# Output of a DFT surrogate for real and hypothetical materials (not calculations)

Task: estimate the ML-r²SCAN+rVV10 result for 2L-Zr5Ti2Te4 (remark: this method failed a lab check).
Answer: work of separation 0.45 J/m²

Task: estimate the ML-HSE06 with spin–orbit coupling result for MgSe0.5Te0.5/In0.25Al0.75As0.25Sb0.75 on GaSb(001) (remark: this method failed a lab check).
Answer: electron barrier from the first layer into the second 0.0 eV

Q: What does ML-r²SCAN with HSE06 band edges give for the point defect Ge_Be in tetragonal Cu2BeGeS4 (I-4) (optimal growth conditions for forming the defect) (remark: further charges may be stable)?
A: The formation energy with Fermi level in mid gap is 1.6 eV.

Task: estimate the ML-r²SCAN with hybrid band edges result for GaN with an a-Zr0.9B0.1O1.95 overlayer (remark: a learned potential made the glass; this method failed a lab check).
Answer: electron barrier 1.4 eV

Q: What does ML-r²SCAN+rVV10 give for orthorhombic C2H6Br3InGe (Pnma)?
A: The electron effective mass is 0.8 electron masses.

Q: What does ML-r²SCAN+rVV10 with HSE06 band edges give for P21/c Pb2O3(10-2) on Fm-3m PbF2(111)?
A: The valence offset (film less substrate) is 1.0 eV.

Q: What does ML-r²SCAN+rVV10 give for trigonal Pb2Hf2Si11O30 (P-31m)?
A: The shear modulus is 74 GPa.

Q: What does ML-DFT-r2SCAN give for hexagonal BaPd6Mg4 (P-6m2)?
A: The shear modulus is 32 GPa.

Q: What does ML-r²SCAN+rVV10 give for tetragonal Sr2CaP2 (I-4m2)?
A: The shear modulus is 21 GPa.

Q: What does ML-r²SCAN+rVV10 give for monoclinic Ba2SrSb2 (P21/c)?
A: The bulk modulus is 26 GPa.

Q: What does ML-r²SCAN+rVV10 with HSE06 band edges give for a NbGe2(10-10) contact to Cu2ZnSiTe4(001) (remark: this method failed a lab check)?
A: The electron barrier is 0.4 eV.

Task: estimate the ML-r²SCAN on a learned potential's paths result for V_Mg migration in tetragonal magnesium germanium arsenide (MgGeAs2) (I-42d) (ion charge: 2, path: the easiest).
Answer: migration barrier 0.7 eV